{"compound": "Pt3Sn(111) on Li2O(111) (antifluorite structure)", "method": "ML-r2SCAN+rVV10", "remark": "this method failed a lab check", "work of separation [J/m²]": 0.76}
{"compound": "Fe(110) on top of rock salt-structured HfC(001)", "method": "ML-r2SCAN+rVV10", "remark": "this method failed a lab check", "work of separation [J/m²]": 3.17}
{"compound": "Bi(0001) on YF3(001) (β-YF3 structure)", "method": "ML-r2SCAN+rVV10", "remark": "this method failed a lab check", "work of separation [J/m²]": 0.30}
{"compound": "Tl(0001) on NaTaO3(001) (orthorhombic perovskite structure)", "method": "ML-r2SCAN+rVV10", "remark": "this method failed a lab check", "work of separation [J/m²]": 0.42}
{"compound": "Rh(001) on top of TaN(110) (rock salt type)", "method": "ML-r2SCAN+rVV10", "remark": "this method failed a lab check", "work of separation [J/m²]": 5.00}
{"compound": "TiAl(101) on GeO2(0001) (quartz structure)", "method": "ML-r2SCAN+rVV10", "remark": "this method failed a lab check", "work of separation [J/m²]": 1.81}
{"compound": "Ni(111) on Ta2C(0001) (anti-CdI2 structure)", "method": "ML-r2SCAN+rVV10", "remark": "this method failed a lab check", "work of separation [J/m²]": 5.60}
{"compound": "Cu(001) on top of spinel-structured ZnAl2O4(001)", "method": "ML-r2SCAN+rVV10", "remark": "this method failed a lab check", "work of separation [J/m²]": 0.96}
{"compound": "Cu(001) on top of berlinite-structured GaPO4(01−12)", "method": "ML-r2SCAN+rVV10", "remark": "this method failed a lab check", "work of separation [J/m²]": 0.95}
{"compound": "V(110) on top of B-type pentoxide-structured Nb2O5(111)", "method": "ML-r2SCAN+rVV10", "remark": "this method failed a lab check", "work of separation [J/m²]": 3.24}
{"compound": "Zn(0001) on top of orthorhombic perovskite-structured NaTaO3(120)", "method": "ML-r2SCAN+rVV10", "remark": "this method failed a lab check", "work of separation [J/m²]": 0.42}
{"compound": "Ir(001) on top of Hf-terminated orthorhombic perovskite-structured SrHfO3(101)", "method": "ML-r2SCAN+rVV10", "remark": "this method failed a lab check", "work of separation [J/m²]": 2.00}